Rough figures, taken from calculations and perturbed at random

| Formula | Space group | System | Theory | Remark | Result |
|---|---|---|---|---|---|
| zircon (ZrSiO4) | - | F_O substitutional defect immediately neighbouring a vacancy on the O sublattice | approximate HSE06 | - | position of the +3/+1 level above the VBM 3.08 eV |
| hexagonal GaN | - | Ca on Ga's site next to Cd on Ga's site | approximate HSE06 | - | +1/0 thermodynamic level (from VBM) 0.27 eV |
| HfZrO4 | Pc | single Hf vacancy directly beside a single O vacancy, an ordered alloy | approximate HSE06 | the host may rearrange around v_Hf–v_O(0) | location of ε(0/-2) above the valence band edge 1.47 eV |
| β-Si3N4 | P63/m | nearest-neighbour pair of the H interstitial and substitutional Ti on the Si site | approximate HSE06 | some electrons of Ti_Si–H_i(-3) may be the host's own | transition level for -2/-3 relative to the VBM 5.43 eV |
| silicon | - | Au on the Si site next to Ge at a Si site | approximate HSE06 | - | transition level above valence band (0/-1) 0.27 eV |
| β-Ga2O3 | - | first-neighbour pair formed by a single H interstitial and S on the O sublattice | approximate HSE06 | - | transition level for +3/+1 relative to the VBM 0.91 eV |
| ferroelectric orthorhombic HfO2 | - | C occupying one O site adjacent to F on the O sublattice | approximate HSE06 | - | transition level above valence band (+1/-1) 3.07 eV |